Estimates for ideal, clean interfaces

* YbPd(111) [Pm3̄m] on a NbAu₂(101̄0) [P6/mmm] substrate: estimated r²SCAN+rVV10 work of separation 3.2 J/m2
* MgB₂(101̄1) [P6/mmm] on a CdSe(0001)A [P6₃mc] substrate: estimated r²SCAN+rVV10 (remark: this method failed a lab check: work of separation) work of separation 0.95 J/m2
* BaSb₂O₆(101̄2) [P3̄1m] on a Si₃Ge(110) [P4̄m2] [diamond structure (100)] substrate: estimated r²SCAN+rVV10 work of separation 2.81 J/m2
* P4/mbm Nb3Si2(100) on Fm-3m TiN(100): estimated r²SCAN+rVV10 work of separation 2.62 J/m2
* NbPd₃(001) [I4/mmm] on a LaH₂(110) [Fm3̄m] substrate: estimated r²SCAN+rVV10 work of separation 2.23 J/m2
* Pt(111) on B2O3(01−11) (trigonal boria structure): estimated r²SCAN+rVV10 (remark: this method failed a lab check: a work of adhesion's change between two substrates) work of separation 0.4 J/m2
* CeO₂(110) [Fm3̄m] on a NaMgF₃(010) [Pnma] substrate: estimated r²SCAN+rVV10 work of separation 0.86 J/m2
* Zr(101̄0) [P6₃/mmc] on a Ru₂Si(100) [Pnma] substrate: estimated r²SCAN+rVV10 work of separation 5.57 J/m2